At the ML model of an optimally tuned hybrid with spin-orbit coupling level, C4H4F3LiO6S [#14] shows a predicted band gap of 10.22 eV.

According to ML-hybrid DFT (HSE06), Ag3Ge5As6 [#217] has a predicted band gap of 0.86 eV.

According to ML-G0W0 with spin-orbit coupling, Sc2In2GeSe10 [#186] has a predicted band gap of 1.10 eV.

According to ML-hybrid DFT (HSE06), Zr2AtCl5 [#38] has a predicted band gap of 0.76 eV.

According to ML-hybrid DFT (HSE06), KTl2InF6 [#87] has a predicted band gap of 5.38 eV.

According to ML-hybrid DFT (HSE06), Al2HfS5 [#2] has a predicted band gap of 2.02 eV.

According to ML-hybrid DFT (HSE06), Ba2MgIn10Pd6Rh2 [#164] has a predicted band gap of 0.00 eV.

According to ML-HSE06+D3, CaTiTe3 [#62] has a predicted band gap of 0.08 eV.